{"formula": "tetragonal Mg5Pt4Al", "sg": "P4/mmm, #123", "xc": "ML-r2SCAN", "elastic constant (C11) [GPa]": 159}